Surrogate-model predictions for materials that may not exist

Crystal  Space group  System  Theory  Remark  Result
C12H8I2O  Pm  -  ML-r2SCAN+rVV10  -  hole mass 4.2 m_e
Ca0.5Pb0.5TiO3/Ba0.5Sr0.5Zr0.75Sn0.25O3 on KNbO3(001)  -  -  an ML model of a dielectric-dependent hybrid with spin–orbit coupling  this method failed a lab check  hole barrier from the first layer into the second 1.76 eV
amorphous Ti40Si4S56  -  -  ML-r²SCAN  a learned potential made the glass  static dielectric constant 21.1
SrSe3  P-421m  -  ML-r2SCAN+rVV10  without LO-TO splitting  highest zone-center phonon frequency 252 cm⁻¹
Fm-3m Co2FeAl(111) on P-1 Nb2Se9(001)  -  -  ML-r2SCAN+rVV10  this method failed a lab check  work of separation 3.05 J/m²
HgWO4  Pca21  Dy dopant on a Hg site (Dy_Hg)  an ML model of the study of a defect (r2SCAN+rVV10, against HSE06's band edges, with one trapped carrier's self-interaction removed)  further charges may be stable  defect's formation energy in mid-gap, under the growth that favours it 0.01 eV
NaAgTl2Se4  I-4  -  ML-HSE  -  predicted band gap 0.62 eV
Y2TiO2N2  R3m  interstitial Ti (Ti_i)  ML-HSE  further charges may be stable  transition level above valence band (+1/0) 2.48 eV
rhombohedral InF3(0001)/cubic LuN(100) interface, lattice match 2  -  -  ML-r2SCAN+rVV10 with HSE06 band edges  -  valence offset (film less substrate) -5.69 eV
CuHgFeS3  C2  -  ML-r²SCAN  -  shear modulus 21.5 GPa
Ba3B2N4  Pa-3  -  ML-r²SCAN  -  static dielectric constant 16.0
crystalline Au3Ni on amorphous ZrO2 with 2 O/nm² between them  -  -  ML-r²SCAN  a learned potential made the glass; this method failed a lab check  effective work function 5.45 eV
ordered Cs1.5K0.25Na0.25Te  P-1  -  ML-r2SCAN+rVV10  -  hole mass 5.3 m_e
amorphous Hf72Ba28 oxynitride with 50% N  -  -  ML-r2SCAN+rVV10  a learned potential made the glass  Young's modulus 96 GPa
ordered KTe0.5Se1.5  P21/c  interstitial Se (Se_i)  ML-r2SCAN with HSE06 band edges  further charges may be stable  transition level above valence band (0/-1) 1.83 eV
LuInO3  P63cm  (21-30) facet  ML-r²SCAN  -  surface energy 1.15 J/m²
Ti4Nb5AlHgAs5  C2  -  ML-r2SCAN, quasi-harmonic to first order  -  mean linear thermal expansion at 300 K by r2SCAN 8.3 10⁻⁶/K
K2NaTiOF5  I4mm  -  ML-HSE  -  electronic permittivity 2.17
Cd2BeSnO  Imma  -  ML-r2SCAN+rVV10  -  shear modulus 23.0 GPa
RbNaReH9  I-42d  at 300 K  ML-r²SCAN  -  isotopically pure lattice thermal conductivity 1.48 W/(m K)
amorphous In66Hf34 oxide  -  -  ML-r2SCAN+rVV10  a learned potential made the glass  density 7.78 g/cm³
Co2Ag3Te6Au  Cc  -  ML-HSE  -  predicted band gap 0.00 eV
LiBGeS3  P21/m  S on Ge's site, in the growth that favours it most  ML-r2SCAN with HSE06 band edges  further charges may be stable  formation energy with Fermi level in mid gap 1.62 eV
La4Al14Ni8SbPt2  P1  -  ML-r²SCAN  -  plasma frequency 3.05 eV
cubic Pt(100) deposited on orthorhombic Rb2Se3(010)  -  -  ML-r2SCAN+rVV10  this method failed a lab check  work of separation 1.78 J/m²
Tb2Co(SeO4)2(TeO3)2  P-1  -  ML-HSE  4f levels left out  predicted band gap 4.52 eV
Cs4RbBiNbO3  Pca21  -  ML-r2SCAN+rVV10, from the Fermi surface  -  mean plasma frequency 1.29 eV
Li2ZnSn2B2S8  C2/m  interstitial Li diffusion, ion charge: 1, path: the easiest  ML-HSE06 on a learned potential's paths  -  migration barrier 0.34 eV
WRu4Co  F-43m  (110) surface  ML-r²SCAN  -  work function 4.51 eV
PbMg3(CO3)4  R32  -  ML-r²SCAN  -  hole mass 5.2 m_e
Pd(100)/1L-α-In2Se3 (tetrahedral In down) junction  -  -  ML-r2SCAN+rVV10 with HSE06 band edges  this method failed a lab check  electron barrier 0.42 eV
cubic ScPt(111) deposited on cubic InSb(111)A  -  -  ML-r2SCAN+rVV10  this method failed a lab check  work of separation 1.95 J/m²